Output of a DFT surrogate for materials that may not exist.

ML-r²SCAN with HSE06 band edges run on Hg4SiO4 (I4_1/a, No. 88), Cl replacing O (remark: further charges may be stable) finished: transition level ε(0/-) measured from the VBM = 1.8 eV
ML-HSE run on CdAg2GeTe2S2 (C2, No. 5), Cr replacing Ge (remark: further charges may be stable) finished: transition level ε(0/-) measured from the VBM = 0.6 eV